Estimated by a model fitted to DFT

ML-estimated r²SCAN+rVV10 run on FePt(100) on a CaCl2(100) substrate (remark: this method failed a lab check: work of separation) finished: work of separation = 0.71 J/m²